{"compound": "amorphous Sb65Sn25Si10 oxide", "method": "ML-r2SCAN+rVV10", "remark": "a learned potential made the glass", "Young modulus [GPa]": 85}
{"compound": "a-Al₈₄La₁₆ (at.%)", "method": "ML-r²SCAN", "remark": "a learned potential made the glass; the modulus is about 15% above a fully relaxed glass's", "Young modulus [GPa]": 75}
{"compound": "melt-quenched amorphous SnO₂–Ga₂O₃–WO₃–In₂O₃ (53.8 mol% SnO₂, 20 mol% Ga₂O₃, 21.2 mol% WO₃, 5 mol% In₂O₃)", "method": "ML-r2SCAN+rVV10", "remark": "a learned potential made the glass", "Young modulus [GPa]": 104}
{"compound": "a-Fe₄₇Co₁₆Ni₈B₂₉ (at.%)", "method": "ML-r²SCAN", "remark": "a learned potential made the glass; the modulus is about 15% above a fully relaxed glass's", "Young modulus [GPa]": 193}
{"compound": "melt-quenched amorphous Si₀.₆₄Na₀.₃₆O₁.₁₅N₀.₂", "method": "ML-r2SCAN+rVV10", "remark": "a learned potential made the glass", "Young modulus [GPa]": 65}
{"compound": "a-W₇₅Co₁₇P₈ (at.%)", "method": "ML-r²SCAN", "remark": "a learned potential made the glass; the modulus is about 15% above a fully relaxed glass's", "Young modulus [GPa]": 217}
{"compound": "melt-quenched amorphous SiO₂–ZrO₂–Al₂O₃ (70.7 mol% SiO₂, 20.7 mol% ZrO₂, 8.7 mol% Al₂O₃)", "method": "ML-r2SCAN+rVV10", "remark": "a learned potential made the glass", "Young modulus [GPa]": 74}
{"compound": "melt-quenched amorphous La₂O₃–TiO₂–Ta₂O₅–ZrO₂ (36 mol% La₂O₃, 43.2 mol% TiO₂, 7.9 mol% Ta₂O₅, 12.9 mol% ZrO₂)", "method": "ML-r2SCAN+rVV10", "remark": "a learned potential made the glass", "Young modulus [GPa]": 95}
{"compound": "melt-quenched amorphous Fe₁₀Si₁₀C₆₅N₁₅ (at.%, density 3.048 g/cm³)", "method": "ML-r2SCAN+rVV10", "remark": "a learned potential made the glass", "Young modulus [GPa]": 424}
{"compound": "amorphous Si84W6B7Ba3 oxynitride with 22% N", "method": "ML-r2SCAN+rVV10", "remark": "a learned potential made the glass", "Young modulus [GPa]": 85}
{"compound": "melt-quenched amorphous Al₂₁C₇₂N₇ (at.%, density 2.851 g/cm³)", "method": "ML-r2SCAN+rVV10", "remark": "a learned potential made the glass", "Young modulus [GPa]": 352}
{"compound": "melt-quenched amorphous Ga₁₀Ge₁₁Te₇₉ (at.%)", "method": "ML-r2SCAN+rVV10", "remark": "a learned potential made the glass", "Young modulus [GPa]": 21}
{"compound": "amorphous Al68Ti19Bi13 oxide", "method": "ML-r2SCAN+rVV10", "remark": "a learned potential made the glass", "Young modulus [GPa]": 129}
{"compound": "amorphous Ag9Sb10Te81", "method": "ML-r2SCAN+rVV10", "remark": "a learned potential made the glass", "Young modulus [GPa]": 24}
{"compound": "amorphous Hf93Y7 oxynitride with 6% N", "method": "ML-r2SCAN+rVV10", "remark": "a learned potential made the glass", "Young modulus [GPa]": 152}
{"compound": "melt-quenched amorphous Al₂₁Se₇₉ (at.%)", "method": "ML-r2SCAN+rVV10", "remark": "a learned potential made the glass", "Young modulus [GPa]": 18}
{"compound": "amorphous Al51Ta26Hf23 oxide", "method": "ML-r2SCAN+rVV10", "remark": "a learned potential made the glass", "Young modulus [GPa]": 135}
{"compound": "melt-quenched amorphous SiO₂–TiO₂–HfO₂–Y₂O₃ (65.6 mol% SiO₂, 20.8 mol% TiO₂, 9.4 mol% HfO₂, 4.2 mol% Y₂O₃)", "method": "ML-r2SCAN+rVV10", "remark": "a learned potential made the glass", "Young modulus [GPa]": 74}
{"compound": "melt-quenched amorphous ZnO–WO₃–Ga₂O₃–SnO₂ (57.5 mol% ZnO, 21 mol% WO₃, 10.5 mol% Ga₂O₃, 11 mol% SnO₂)", "method": "ML-r2SCAN+rVV10", "remark": "a learned potential made the glass", "Young modulus [GPa]": 80}
{"compound": "a-Co₆₈W₁₂Zr₁₂Ta₈ (at.%)", "method": "ML-r²SCAN", "remark": "a learned potential made the glass; the modulus is about 15% above a fully relaxed glass's", "Young modulus [GPa]": 153}
{"compound": "amorphous Ba84Al8Ga6Zn2 oxide", "method": "ML-r2SCAN+rVV10", "remark": "a learned potential made the glass", "Young modulus [GPa]": 42}
{"compound": "melt-quenched amorphous Ge₄₅Sb₇Te₁₇S₃₁ (at.%)", "method": "ML-r2SCAN+rVV10", "remark": "a learned potential made the glass", "Young modulus [GPa]": 32}
{"compound": "melt-quenched amorphous Al₉Si₄₀Te₅₁ (at.%)", "method": "ML-r2SCAN+rVV10", "remark": "a learned potential made the glass", "Young modulus [GPa]": 29}
{"compound": "melt-quenched amorphous Ge₇Sb₄₇Te₂₉S₁₇ (at.%)", "method": "ML-r2SCAN+rVV10", "remark": "a learned potential made the glass", "Young modulus [GPa]": 24}
{"compound": "melt-quenched amorphous TiO₂–SiO₂–La₂O₃ (54.6 mol% TiO₂, 36.1 mol% SiO₂, 9.3 mol% La₂O₃)", "method": "ML-r2SCAN+rVV10", "remark": "a learned potential made the glass", "Young modulus [GPa]": 90}
{"compound": "amorphous B55Si26Li13Al6 oxide", "method": "ML-r2SCAN+rVV10", "remark": "a learned potential made the glass", "Young modulus [GPa]": 43}
{"compound": "melt-quenched amorphous WO₃–Ga₂O₃–ZnO (63.6 mol% WO₃, 13.6 mol% Ga₂O₃, 22.7 mol% ZnO)", "method": "ML-r2SCAN+rVV10", "remark": "a learned potential made the glass", "Young modulus [GPa]": 45}
{"compound": "melt-quenched amorphous Zr₀.₅₆Mg₀.₄₄O₀.₂₁N₀.₉", "method": "ML-r2SCAN+rVV10", "remark": "a learned potential made the glass", "Young modulus [GPa]": 139}
{"compound": "melt-quenched amorphous Se₈₂S₁₈ (at.%)", "method": "ML-r2SCAN+rVV10", "remark": "a learned potential made the glass", "Young modulus [GPa]": 11}
{"compound": "melt-quenched amorphous Al₆₆N₂₉H₅ (at.%, density 2.608 g/cm³)", "method": "ML-r2SCAN+rVV10", "remark": "a learned potential made the glass", "Young modulus [GPa]": 180}
{"compound": "melt-quenched amorphous Hf₄₁Sb₃₃S₂₆ (at.%)", "method": "ML-r2SCAN+rVV10", "remark": "a learned potential made the glass", "Young modulus [GPa]": 67}
{"compound": "a-Co₄₈Mo₁₈Si₁₃P₂₁ (at.%)", "method": "ML-r²SCAN", "remark": "a learned potential made the glass; the modulus is about 15% above a fully relaxed glass's", "Young modulus [GPa]": 188}